Estimated by a model fitted to DFT

{"formula": "Fm-3m Pt(100) on Pnma IrGe(001)", "xc": "estimated r2SCAN+rVV10", "interface separation energy [J/m^2]": 3.78}
{"formula": "film of Fddd Sc2Te3(001) on Pnma SrZrO3(001)", "xc": "estimated r2SCAN+rVV10", "interface separation energy [J/m^2]": 1.42}
{"formula": "I4/mcm Ta2B(211) on I4/mcm Mo5Ge3(110)", "xc": "estimated r2SCAN+rVV10", "interface separation energy [J/m^2]": 4.5}
{"formula": "film of I4/mcm CuAl2(211) on Pm-3m BaMoO3(111)", "xc": "estimated r2SCAN+rVV10", "interface separation energy [J/m^2]": 2.41}
{"formula": "film of P4/mbm Nb3B2(111) on P-31m Ta2N(0001)", "xc": "estimated r2SCAN+rVV10", "interface separation energy [J/m^2]": 5.62}
{"formula": "film of C2/c Pd5B2(100) on Fm-3m ScS(100)", "xc": "estimated r2SCAN+rVV10", "interface separation energy [J/m^2]": 2.38}
{"formula": "film of Fd-3m TiW(111) [bcc (111)] on P42/mnm CoGa3(111)", "xc": "estimated r2SCAN+rVV10", "interface separation energy [J/m^2]": 4.09}
{"formula": "film of Pm-3m YMg(100) on P63/mmc WS2(0001)", "xc": "estimated r2SCAN+rVV10", "remark": "this method failed a lab check: work of separation", "interface separation energy [J/m^2]": 1.52}